Surrogate-model predictions

* P6_3/mmc Tc(0001) on P6/mmm ThIr5(10-10): estimated r2SCAN+rVV10 W_sep 4.5 J/m^2